Estimates for ideal, clean interfaces

crystal & method & work of separation [J/m²] \\
\hline
R-3m LiPb(10-11) on Pm-3m LaB6(111) & ML-estimated r²SCAN+rVV10 & 1.2 \\